Estimated by a model fitted to DFT

SiC [P63mc], manganese migration by the vacancy mechanism, 4H, on Si's site, paired with a vacancy of Si, charge 0 | ML-estimated HSE06 | long-range migration barrier 4.96 eV
AlAs, Pd interstitial in the 0 charge state, zinc-blende | ML-predicted r2SCAN | migration barrier 0.48 eV
GaN, -1 state of P_Ga bound to a nearest-neighbour Ga vacancy, wurtzite | ML-estimated r2SCAN | kinetic barrier to long-range diffusion 3.44 eV
SnO2, interstitial Sb atom, q = +1, rutile | surrogate HSE06 | energy barrier for diffusion (excluding formation) 0.73 eV
TiN [Fm-3m], Ba_Ti with a neighbouring V_Ti, rock-salt | estimated r2SCAN | hopping barrier for long-range diffusion 4.28 eV
HfO2 [Pca21], palladium migration by the interstitial mechanism, polar orthorhombic, charge +2 | ML-r2SCAN | energy barrier for diffusion (excluding formation) 2.18 eV
TiO2 [P42/mnm], Mn migration by the interstitial mechanism, rutile, charge +1 | ML-r2SCAN | migration energy 0.8 eV
Ga2O3 [C2/m], diffusing P interstitials in charge state +1, β-phase | estimated r2SCAN | migration barrier 1.02 eV
rock-salt MgO, -1 state of As_O–V_O pair | ML-predicted HSE06 | rate-limiting migration barrier 4.84 eV
tetragonal ZrO2, interstitial C atoms in the +4 charge state | estimated r2SCAN | migration barrier 1.45 eV
Sc2O3, Fe_Sc bound to a nearest-neighbour Sc vacancy with charge +2, bixbyite | ML-estimated r2SCAN | activation energy for migration 2.74 eV
Hf0.5Zr0.5O2 in hafnia's polar orthorhombic form, with Hf and Zr in alternate (001) planes, N(i)(-1) | ML-predicted HSE06 | hopping barrier for long-range diffusion 1.04 eV